Approximate values from a learned model

We ran ML-DFT (r2SCAN) on rhombohedral Ti$_{3}$SbB$_{3}$O$_{13}$ in R3 and found that its m$_{e}$* is 7.3 m_e. We ran ML-r2SCAN+rVV10 on Si3O3(PO4)2 in P1 and found that its m$_{e}$* is 0.56 m_e. When monoclinic BaSrHf2Cu6S9 in #12 is calculated with ML-DFT (r2SCAN), the m$_{e}$* is 0.84 m_e. We ran ML-r2SCAN+rVV10 on tetragonal Ca$_{4}$Sb$_{2}$Te in I-42d and found that its m$_{e}$* is 1.31 m_e. When Gd2Mg5Zn4W2O18 in P-1 is calculated with ML-DFT (r2SCAN), the m$_{e}$* is 2.56 m_e. We ran ML-r2SCAN+U on monoclinic KSc$_{2}$(HSeO$_{3}$)(SeO$_{3}$)$_{3}$ in P2 and found that its m$_{e}$* is 4.9 m_e. We ran ML-r2SCAN+rVV10 on monoclinic Cd$_{2}$SiTe$_{4}$ in Pc and found that its m$_{e}$* is 0.48 m_e. We ran ML-r2SCAN, without spin-orbit coupling on trigonal TlAsTeO$_{6}$ in P312 and found that its m$_{e}$* is 0.49 m_e. When MgSeO4 in Pnma is calculated with ML-DFT (r2SCAN), the m$_{e}$* is 0.54 m_e. When monoclinic Ba$_{2}$Cu$_{2}$Cd$_{2}$S$_{5}$ in C2/m is calculated with ML-DFT (r2SCAN), the m$_{e}$* is 0.32 m_e. We ran ML-DFT (r2SCAN) on monoclinic Hg$_{2}$IF$_{8}$ in C2 and found that its m$_{e}$* is 2.08 m_e. We ran ML-DFT (r2SCAN) on NaInO2 in R-3m and found that its m$_{e}$* is 0.30 m_e. We ran ML-DFT (r2SCAN) on SnPdHgCl6 in P42nm and found that its m$_{e}$* is 2.53 m_e. We ran ML-r2SCAN+U on MnPtTiO6 in P42nm and found that its m$_{e}$* is 0.94 m_e. When tetragonal K$_{5}$P$_{3}$Cl$_{2}$O$_{9}$ in I4/mmm is calculated with ML-r2SCAN+rVV10, the m$_{e}$* is 0.55 m_e. When monoclinic Li$_{4}$PdIrO$_{6}$ in C2 is calculated with ML-DFT (r2SCAN), the m$_{e}$* is 6.9 m_e. We ran ML-r2SCAN+rVV10 on C12H14Cl2N2O8 in P-1 and found that its m$_{e}$* is 5.4 m_e. We ran ML-DFT (r2SCAN) on monoclinic SrCaMn$_{2}$Co$_{4}$O$_{12}$ in Cm and found that its m$_{e}$* is 2.8 m_e. We ran ML-r2SCAN+U on tetragonal Zn$_{3}$CoFe$_{8}$O$_{16}$ in P-4m2 and found that its m$_{e}$* is 1.94 m_e. When triclinic C$_{18}$H$_{13}$BrO in P-1 is calculated with ML-r2SCAN+rVV10, the m$_{e}$* is 6.1 m_e. When monoclinic CdHBr in C2 is calculated with ML-r2SCAN+rVV10, the m$_{e}$* is 0.37 m_e. When triclinic C$_{17}$H$_{16}$O$_{2}$S in P-1 is calculated with ML-r2SCAN+rVV10, the m$_{e}$* is 6.8 m_e. When trigonal Sr$_{2}$Li$_{2}$SbTeF$_{12}$ in P312 is calculated with ML-DFT (r2SCAN), the m$_{e}$* is 7.9 m_e. We ran ML-DFT (r2SCAN) on rhombohedral Cu$_{3}$NbGeS$_{3}$ in R3m and found that its m$_{e}$* is 0.88 m_e. We ran ML-r2SCAN+rVV10 on monoclinic Cs$_{2}$Mg$_{3}$HfSe$_{6}$ in P2$_{1}$/c and found that its m$_{e}$* is 0.92 m_e. We ran ML-r2SCAN+rVV10 on ZrHLiO2 in C2/c and found that its m$_{e}$* is 1.34 m_e. When KCuCdGeSe4 in I-4 is calculated with ML-HSE06+SOC, the m$_{e}$* is 0.206 m_e. When monoclinic K$_{3}$Pa$_{2}$NpN$_{6}$ in C2/m is calculated with ML-DFT (r2SCAN), the m$_{e}$* is 8.9 m_e. When BaFe5O7 in P21/m is calculated with ML-r2SCAN+U, the m$_{e}$* is 11.3 m_e. When monoclinic BaCu$_{2}$(PSe$_{4}$)$_{2}$ in P2$_{1}$/c is calculated with ML-DFT (r2SCAN), the m$_{e}$* is 1.70 m_e. When monoclinic La$_{4}$Te$_{3}$SO$_{16}$F$_{4}$ in C2/m is calculated with ML-DFT (r2SCAN), the m$_{e}$* is 3.8 m_e. When orthorhombic Ba$_{2}$SrAl$_{2}$N$_{4}$ in Pna2$_{1}$ is calculated with ML-DFT (r2SCAN), the m$_{e}$* is 0.70 m_e.